# Approximate values from a learned model (not simulated directly)

## SSe2U (001) surface (space group No. 11)
ML-RPBE results
Cl adsorption energy (RPBE): 0.5 eV

## GeHgS2 (space group P-421m)
ML-r2SCAN+rVV10 results
average electron effective mass: 0.3 m0

## KHg2Ge2 (space group I4/mmm)
ML-DFT (r2SCAN) results
formation energy from the elements: -0.1 eV atom⁻¹

## Pna21 ZnCl2(110) on P21/c La2SiO5(100)
ML-r2SCAN+rVV10 with HSE06 band edges results
VBO (ZnCl2 relative to La2SiO5): -0.7 eV

## N16Sc7Zr7 (space group No. 63)
ML-DFT (r2SCAN) results
unscreened plasma frequency: 1.9 eV

## amorphous In33Ge6Te17Se44 (at.%)
ML-r2SCAN+rVV10 results
remark: a learned potential made the glass
ρ: 5.5 g cm⁻³

## BeTe (space group F-43m), Be and Te on each other's sites, charge: 0
ML-DFT (r2SCAN) results
total energy change on exchanging the positions of two nearby atoms: 9.2 eV

## Ba3BiN5Rb2V2 (space group No. 2)
ML-r2SCAN+rVV10 results
mh: 1.5 m0

## TiAl(101) on top of TaN-terminated ε-Fe2N-structured Ta2N(−12−11)
ML-r2SCAN+rVV10 results
remark: this method failed a lab check
work of separation W_sep: 3.8 J m-2

## Br2Cl4Tl2W (space group No. 87)
ML-r2SCAN+U+rVV10 results
average electron effective mass: 2.2 m0

## amorphous Fe47Al33Ba20 oxide
ML-r2SCAN+rVV10 results
remark: a learned potential made the glass
energy of formation ΔEf: -2.7 eV atom⁻¹

## film of P-3m1 Nd2O2S(0001) on P-3m1 Ge2As2Te5(0001)
ML-r2SCAN+rVV10 results
remark: this method failed a lab check
work of separation W_sep: 0.4 J m-2

## TiAgS2 (space group Pnma)
ML-r2SCAN+D4 results
K0: 78 GPa

## ML phosphorene in contact with Ru(0001)
ML-r2SCAN+rVV10 results
unrelaxed work of adhesion: 3.8 J m-2

## MgGeP2 (space group I-42d), interstitial P, in the growth that favours it most
ML-r2SCAN with HSE06 band edges results
remark: further charges may be stable
defect formation enthalpy with the Fermi energy at midgap: 2.5 eV

## Ag2S4TeZr (space group No. 7)
ML-DFT (r2SCAN) results
K0: 46 GPa

## Ag3RbS2 (space group No. 12), substitutional Ba on the Rb site
ML-r2SCAN with HSE06 band edges results
remark: further charges may be stable
(+/0) CTL above the VBM: 1.1 eV

## monolayer PbI2 on ZrSiTe
ML-r2SCAN+rVV10 results
unrelaxed work of adhesion: 0.2 J m-2

## Mo15N16 (space group No. 187)
ML-DFT (r2SCAN) results
formation energy from the elements: -0.5 eV atom⁻¹

## amorphous In0.6Zr0.4O1.24N0.31/4H-SiC insulator-semiconductor interface
ML-r2SCAN with hybrid band edges results
remark: a learned potential made the glass; this method failed a lab check
conduction band offset (In0.6Zr0.4O1.24N0.31 minus 4H-SiC): -1.6 eV

## K2La7 (space group No. 164)
ML-r2SCAN+rVV10 results
formation energy from the elements: 0.1 eV atom⁻¹

## GaNbO6Sr2 (space group No. 12)
ML-DFT (PBEsol) results
remark: without LO-TO splitting
highest optical phonon frequency at Γ: 826 1/cm

## Y3Zr on amorphous HfO2
ML-DFT (r2SCAN) results
remark: a learned potential made the glass; this method failed a lab check
metal gate effective work function: 3.3 eV

## Ag2FeGa3O7 (space group R3m)
ML-r2SCAN+U+rVV10 results
K0: 176 GPa

## Au, dilute limit of Cu doping
ML-DFT (r2SCAN) results
solution enthalpy referenced to the pure solute element: 0.0 eV

## ErNi2O4 (space group No. 65)
ML-DFT (r2SCAN) results
shear elastic modulus: 71 GPa

## CdHf3O7 (0001) surface (space group No. 166)
ML-DFT (r2SCAN) results
ionisation energy: 6.6 eV

## CaGeS3 (space group No. 14)
ML-hybrid DFT (HSE06) results
high-frequency dielectric constant: 4.9

## BeCd4Te5 (space group No. 82)
ML-DFT (r2SCAN) results
formation energy from the elements: -0.5 eV atom⁻¹

## Cu3Na2O4 (111) surface (space group No. 12), from the bulk band edges
ML-hybrid DFT (HSE06) results
ionisation energy: 4.9 eV

## F6IrSr (space group No. 166), F vacancy
ML-r2SCAN with HSE06 band edges results
remark: further charges may be stable
(+/0) CTL above the VBM: 1.2 eV

## amorphous Ca75Mg5Al3Si17 (at.%)
ML-DFT (r2SCAN) results
remark: a learned potential made the glass; the modulus is about 15% above a fully relaxed glass's
Young's modulus: 24 GPa